GeMoO4(103) surface (I-4, no. 82); ML-DFT (r2SCAN); adsorption energy of NO by r2SCAN -0.04 eV
Ga3Ag5(221) surface (C2/c, no. 15); an ML model of the study of adsorption in HSE06 (starting from r²SCAN's structures); adsorption energy of S by HSE06 -0.69 eV
zirconium disilicide (ZrSi2) (P6422, no. 181), (11-20) slab; ML-BEEF-vdW, on RPBE's structures; adsorption energy of H by BEEF-vdW -0.34 eV
Zr2HfP4C6(0001) surface (R-3m, no. 166); ML-DFT (r2SCAN); adsorption energy of CO by r2SCAN -0.50 eV
La2ZnO4(100) surface (Fd-3m, no. 227); ML-RPBE; adsorption energy of CH3 by RPBE 1.35 eV
BiNiMg(021) surface (Pnma, no. 62); an ML model of the study of adsorption in HSE06+D4 (starting from r²SCAN's structures); adsorption energy of CO by HSE06+D4 -1.86 eV
Ba2InHf2(001) surface (P-4m2, no. 115); ML-RPBE; adsorption energy of CO by RPBE -1.10 eV
Ag3FeAs2O8(111) surface (C2/m, no. 12); ML-RPBE; adsorption energy of OOH by RPBE 4.06 eV
Ag5Cd (Cmmm), (110) surface; ML-RPBE; adsorption energy of H by RPBE 0.33 eV
PdZnSi2(110) surface (Pmc21, no. 26); an ML model of the study of adsorption in HSE06+D4 (starting from r²SCAN's structures); adsorption energy of CO by HSE06+D4 -0.66 eV
uranyl sulfate (UO2(SO4)) (P21/c, no. 14), (100) slab; ML-RPBE; adsorption energy of CH3 by RPBE 1.06 eV
Ti4InC3 (P63/mmc), (0001) surface; ML-RPBE; adsorption energy of H by RPBE -1.21 eV
TiZrScB6(0001) surface (P6mm, no. 183); ML-DFT (r2SCAN); adsorption energy of NH3 by r2SCAN -1.71 eV
AgMg8(001) surface (I4/mmm, no. 139); an ML model of the study of adsorption in HSE06 (starting from r²SCAN's structures); adsorption energy of OH by HSE06 -1.53 eV
Rh6CoMg4As6(111) surface (P42/mmc, no. 131); ML-RPBE; adsorption energy of O by RPBE 0.16 eV
NiSe (P63/mmc), (10-11) surface; ML-RPBE; adsorption energy of OH by RPBE 0.90 eV
MnCrLaCaO6(100) surface (Pc, no. 7); an ML model of the study of adsorption in HSE06+D4 (starting from r²SCAN's structures); adsorption energy of H by HSE06+D4 -1.73 eV
CuCo3Ge4(110) surface (Im-3m, no. 229); ML-RPBE; adsorption energy of S by RPBE -0.80 eV
Ta3ZrN6(10-2) surface (P21/m, no. 11); ML-DFT (r2SCAN); adsorption energy of F by r2SCAN -1.96 eV
GaTiNi2(110) surface (Fm-3m, no. 225); ML-RPBE; adsorption energy of H2O by RPBE -0.61 eV
Au4Al4Pt20Rh11Si3(001) surface (C2/m, no. 12); ML-DFT (r2SCAN); adsorption energy of O by r2SCAN 2.51 eV
Fe4Mn(010) surface (Fmmm, no. 69); ML-RPBE; adsorption energy of OH by RPBE -0.83 eV
BaCaGa3 (Cmcm), (110) surface; an ML model of the study of adsorption in HSE06 (starting from r²SCAN's structures); adsorption energy of H by HSE06 -0.42 eV
NaGe30MoTe8Se24 (R3m), (11-20) surface; ML-RPBE; adsorption energy of C by RPBE 3.93 eV